Approximate values from a learned model (not calculations).

NpCrO4 in #14
functional: ML-HSE06 hybrid DFT
high-frequency relative permittivity: 5.48